ZnFeTi(VO₄)₃ [P1̄] by ML-r²SCAN+U → phonon free energy F_ph(200 K) 62.6 meV/atom
C₁₄H₁₄N₄O₃ [P1̄] by ML-r²SCAN+rVV10 → phonon free energy F_ph(200 K) 201.0 meV/atom
Sr₄TeO₇ [F4̄3m] by ML-DFT (r2SCAN) → phonon free energy F_ph(200 K) 40.0 meV/atom
Li2AlGaBSe5 [I-4] by ML-r²SCAN+rVV10 → phonon free energy F_ph(200 K) 24.4 meV/atom
PbRuOF₄ [Pbcm] by ML-DFT (r2SCAN) → phonon free energy F_ph(200 K) 32.0 meV/atom
TiSi [P4/mmm] by ML-DFT (r2SCAN) → phonon free energy F_ph(200 K) 40.8 meV/atom
Tl₂ScTiTe₄ [P2/m] by ML-DFT (r2SCAN) → phonon free energy F_ph(200 K) -25.4 meV/atom
TlNi₂IrO₆ [R3] by ML-r²SCAN+U → phonon free energy F_ph(200 K) 50.0 meV/atom
NaLi2N3O9 [Pca21] by ML-DFT (r2SCAN) → phonon free energy F_ph(200 K) 87.4 meV/atom
MgAu₂F₈ [P2₁/c] by ML-DFT (r2SCAN) → phonon free energy F_ph(200 K) 35.9 meV/atom
Na₂F₂ [P6₃/mmc] by ML-DFT (r2SCAN) → phonon free energy F_ph(200 K) 28.6 meV/atom
CaMnO(PO₄) [Cc] by ML-r²SCAN+U → phonon free energy F_ph(200 K) 73.4 meV/atom
Bi₈Te₃H₈Se₂₁ [C2] by ML-r²SCAN+rVV10 → phonon free energy F_ph(200 K) 21.6 meV/atom
NdPtSb [F4̄3m] by ML-DFT (r2SCAN) → phonon free energy F_ph(200 K) -15.0 meV/atom
Y₅Cu₂Bi [I4/mcm] by ML-DFT (r2SCAN) → phonon free energy F_ph(200 K) -15.1 meV/atom
Ba₃Y₂Ge₃O₁₂ [Ia3̄d] by ML-DFT (r2SCAN) → phonon free energy F_ph(200 K) 48.3 meV/atom
TiOI [Pmmn] by ML-r²SCAN+U+rVV10 → phonon free energy F_ph(200 K) 25.5 meV/atom
RbBr [Fm-3m] by ML-r²SCAN+rVV10 → phonon free energy F_ph(200 K) -36.4 meV/atom
Y₂GeTeAu₂S₄ [Imm2] by ML-r²SCAN+rVV10 → phonon free energy F_ph(200 K) -0.2 meV/atom
CsGaHP₃O₁₀ [P2/c] by ML-DFT (r2SCAN) → phonon free energy F_ph(200 K) 93.1 meV/atom
KVO₃ [R3̄c] by ML-DFT (r2SCAN) → phonon free energy F_ph(200 K) 48.5 meV/atom
K3NdAs2S8 [C2/c] by ML-r²SCAN+rVV10 → phonon free energy F_ph(200 K) 8.3 meV/atom
DyRu₂Si₂ [I4/mmm] by ML-DFT (r2SCAN) → phonon free energy F_ph(200 K) 27.0 meV/atom
Y3Al5O12 [Ia-3d] by ML-DFT (r2SCAN) → phonon free energy F_ph(200 K) 75.0 meV/atom
La(SeO₃)Br [P2₁/m] by ML-DFT (r2SCAN) → phonon free energy F_ph(200 K) 27.3 meV/atom
Ba3GdRh2O9 [P-1] by ML-DFT (r2SCAN) → phonon free energy F_ph(200 K) 34.9 meV/atom
NiCrSe2 [P21/c] by ML-DFT (r2SCAN) → phonon free energy F_ph(200 K) 9.5 meV/atom
CoSb₂F₈ [C2/m] by ML-DFT (r2SCAN) → phonon free energy F_ph(200 K) 25.5 meV/atom
IrZn₂Sb [Cmcm] by ML-DFT (r2SCAN) → phonon free energy F_ph(200 K) -6.1 meV/atom
Sc₂CuS₄ [P2₁/c] by ML-DFT (r2SCAN) → phonon free energy F_ph(200 K) 21.4 meV/atom
MgPt(SeO3)2 [R-3] by ML-DFT (r2SCAN) → phonon free energy F_ph(200 K) 57.2 meV/atom
Pr3Er3Sc2S12 [P21] by ML-r²SCAN+rVV10 → phonon free energy F_ph(200 K) 15.3 meV/atom